formula & space group & functional & result \\
\hline
Zn6WRh5 & Immm & ML-r²SCAN & estimated E_gap 0.00 eV \\
ReIr7 & P4/mmm & ML-LDA & incompressibility 367 GPa \\